Crystal  Symmetry  System  Method  Result
film of Lu2Ti2O7(110) [Fd-3m] on AgInS2(101) [I-42d]  -  -  ML-r2SCAN+rVV10 with HSE06 band edges  valence band lineup (Lu2Ti2O7 measured from AgInS2) -2.06 eV
Cu2GaAlTe4  I-4  (100) surface  ML-r2SCAN+rVV10  surface formation energy 0.82 J m-2